ZnSiP2 (space group I-42d), P vacancy by ML-DD-RSH-CAM (remark: further charges may be stable) -> transition level below conduction band (0/-1) 0.7 eV